Machine-learning estimates, not calculations

formula; theory; remark; result
InGaO3(0001) (P6_3/mmc)/Ba3V2O8(0001) (R-3m); ML-predicted r²SCAN+rVV10; -; interface separation energy 0.62 J m⁻²
CoAl(100) (Pm-3m)/AgInS2(110) (I-42d); ML-predicted r²SCAN+rVV10; this method failed a lab check: work of separation; interface separation energy 3.16 J m⁻²
R-3m Pt3Te4(0001) on I41/a SrMoO4(112); ML-predicted r²SCAN+rVV10; this method failed a lab check: work of separation; interface separation energy 0.34 J m⁻²
LuMg(100) (Pm-3m)/Hf5Ge3(10-10) (P6_3/mcm); ML-predicted r²SCAN+rVV10; -; interface separation energy 3.12 J m⁻²
Ag(110) (Fm-3m)/TlInTe2(110) (I4/mcm); ML-predicted r²SCAN+rVV10; this method failed a lab check: work of separation; interface separation energy 1.17 J m⁻²
Nb(110)/PtCoO2(11−20) (delafossite structure); ML-predicted r²SCAN+rVV10; this method has passed no lab check, and failed one on pairs that react; work of interfacial separation per unit area 4.14 J m⁻²
Li2ZrF6(10-11) (P-31m)/RbLaO2(0001) (R-3m); ML-predicted r²SCAN+rVV10; -; interface separation energy 0.2 J m⁻²
Nb3S4(10-10) (P6_3/m)/ScGe2(021) (Cmcm); ML-predicted r²SCAN+rVV10; -; interface separation energy 1.73 J m⁻²
P4/mmm MnGa(001) on P42/mnm CoF2(101); ML-predicted r²SCAN+rVV10; this method failed a lab check: work of separation; interface separation energy 1.91 J m⁻²
Ta(110)/YB-ended YB2(11−21) (aluminium diboride structure); ML-predicted r²SCAN+rVV10; this method has passed no lab check, and failed one on pairs that react; work of interfacial separation per unit area 4.01 J m⁻²
I4/mmm SrGa4(112) on P63/mmc La(0001); ML-predicted r²SCAN+rVV10; -; interface separation energy 1.88 J m⁻²
AlF3(10-14) (R-3c)/BN(0001) (P6_3/mmc); ML-predicted r²SCAN+rVV10; -; interface separation energy 0.23 J m⁻²
RuO2(101) (P4_2/mnm)/CaZn2As2(0001) (P-3m1); ML-predicted r²SCAN+rVV10; this method failed a lab check: work of separation; interface separation energy 0.81 J m⁻²
Pnma IrGe(101) on F-43m GaN(110); ML-predicted r²SCAN+rVV10; this method failed a lab check: work of separation; interface separation energy 1.99 J m⁻²
IrGe(011) (Pnma)/Cs2P3(111) (Fmmm); ML-predicted r²SCAN+rVV10; this method failed a lab check: work of separation; interface separation energy 0.73 J m⁻²
K(110) (Im-3m)/TiSi2(001) (Cmcm); ML-predicted r²SCAN+rVV10; -; interface separation energy 0.8 J m⁻²